{"compound": "glassy Se-Ga (36 at.% Ga, balance Se)", "method": "an ML model of a learned potential", "density ρ [g/cm3]": 4.47}
{"compound": "glassy GaLaTaON (19.2 at.% Ga, 16.1 at.% La, 3.9 at.% Ta, 56.5 at.% O and 4.3 at.% N)", "method": "an ML model of a learned potential", "density ρ [g/cm3]": 5.65}
{"compound": "amorphous Si64Sr36 oxynitride with 23% N", "method": "an ML model of a learned potential", "density ρ [g/cm3]": 3.35}
{"compound": "amorphous Ge37As8Sb6Se49", "method": "an ML model of a learned potential", "density ρ [g/cm3]": 4.67}
{"compound": "amorphous Te75Sc25 oxide", "method": "an ML model of a learned potential", "density ρ [g/cm3]": 4.47}
{"compound": "glassy SiTiON (33.6 at.% Si, 2.9 at.% Ti, 44.4 at.% O and 19 at.% N)", "method": "an ML model of a learned potential", "density ρ [g/cm3]": 2.58}
{"compound": "glassy SiAlYON (28.6 at.% Si, 5 at.% Al, 2.1 at.% Y, 57.2 at.% O and 7.1 at.% N)", "method": "an ML model of a learned potential", "density ρ [g/cm3]": 2.55}
{"compound": "glassy SiYAlON (26.7 at.% Si, 9.4 at.% Y, 1.5 at.% Al, 48.1 at.% O and 14.4 at.% N)", "method": "an ML model of a learned potential", "density ρ [g/cm3]": 3.26}
{"compound": "glassy tantalum silicon aluminum oxide (Ta₀.₃₇Si₀.₃₁Al₀.₃₂O₂.₀₂₅)", "method": "an ML model of a learned potential", "density ρ [g/cm3]": 4.29}
{"compound": "amorphous La56Si37Ti7 oxide", "method": "an ML model of a learned potential", "density ρ [g/cm3]": 4.90}
{"compound": "glassy SiScON (25 at.% Si, 12.3 at.% Sc, 50.7 at.% O and 11.9 at.% N)", "method": "an ML model of a learned potential", "density ρ [g/cm3]": 2.85}
{"compound": "glassy gallium aluminum lanthanum strontium oxide (Ga₀.₄₄Al₀.₂₉La₀.₂₃Sr₀.₀₄O₁.₄₈)", "method": "an ML model of a learned potential", "density ρ [g/cm3]": 4.46}
{"compound": "glassy Te-Ge-Sb-Se (28 at.% Ge, 20 at.% Sb and 14 at.% Se, balance Te)", "method": "an ML model of a learned potential", "density ρ [g/cm3]": 5.50}
{"compound": "glassy Si-Ti-O (cation ratio Si:Ti = 70:30)", "method": "an ML model of a learned potential", "density ρ [g/cm3]": 2.53}
{"compound": "glassy Se-Te-Sb-Ge (29 at.% Te, 21 at.% Sb and 8 at.% Ge, balance Se)", "method": "an ML model of a learned potential", "density ρ [g/cm3]": 5.15}
{"compound": "amorphous Ge17As5Se59Te19", "method": "an ML model of a learned potential", "density ρ [g/cm3]": 4.37}
{"compound": "glassy Se-As-Sb (28 at.% As and 7 at.% Sb, balance Se)", "method": "an ML model of a learned potential", "density ρ [g/cm3]": 4.42}
{"compound": "amorphous Si16Te61S23", "method": "an ML model of a learned potential", "density ρ [g/cm3]": 4.36}
{"compound": "glassy silicon tungsten oxide (Si₀.₆₄W₀.₃₆O₂.₃₆)", "method": "an ML model of a learned potential", "density ρ [g/cm3]": 3.23}
{"compound": "glassy Se-As-Te-Si (28 at.% As, 18 at.% Te and 9 at.% Si, balance Se)", "method": "an ML model of a learned potential", "density ρ [g/cm3]": 4.25}
{"compound": "amorphous Si59Y34Ti7 oxynitride with 12% N", "method": "an ML model of a learned potential", "density ρ [g/cm3]": 3.48}
{"compound": "glassy Te-Sb-As-Ge (29 at.% Sb, 22 at.% As and 13 at.% Ge, balance Te)", "method": "an ML model of a learned potential", "density ρ [g/cm3]": 5.65}
{"compound": "glassy silicon strontium oxide (Si₀.₉₇Sr₀.₀₃O₁.₉₇)", "method": "an ML model of a learned potential", "density ρ [g/cm3]": 2.25}
{"compound": "glassy Si-As-Se-Sb (28 at.% As, 17 at.% Se and 15 at.% Sb, balance Si)", "method": "an ML model of a learned potential", "density ρ [g/cm3]": 4.21}
{"compound": "glassy Te-Ge-As (21 at.% Ge and 21 at.% As, balance Te)", "method": "an ML model of a learned potential", "density ρ [g/cm3]": 5.21}
{"compound": "amorphous As43Sb12Te28S17", "method": "an ML model of a learned potential", "density ρ [g/cm3]": 4.85}
{"compound": "glassy silicon scandium strontium oxide (Si₀.₉₃Sc₀.₀₄Sr₀.₀₃O₁.₉₅)", "method": "an ML model of a learned potential", "density ρ [g/cm3]": 2.29}
{"compound": "glassy aluminum tantalum silicon oxide (Al₀.₅₂Ta₀.₂₉Si₀.₁₉O₁.₈₈₅)", "method": "an ML model of a learned potential", "density ρ [g/cm3]": 4.29}
{"compound": "glassy Se-Sb-Si (25 at.% Sb and 5 at.% Si, balance Se)", "method": "an ML model of a learned potential", "density ρ [g/cm3]": 4.78}
{"compound": "glassy S-Sb-Se (26 at.% Sb and 11 at.% Se, balance S)", "method": "an ML model of a learned potential", "density ρ [g/cm3]": 3.70}
{"compound": "amorphous Ga97Ti3 oxynitride with 6% N", "method": "an ML model of a learned potential", "density ρ [g/cm3]": 4.30}
{"compound": "glassy SiAlON (23.5 at.% Si, 12.6 at.% Al, 60.1 at.% O and 3.8 at.% N)", "method": "an ML model of a learned potential", "density ρ [g/cm3]": 2.43}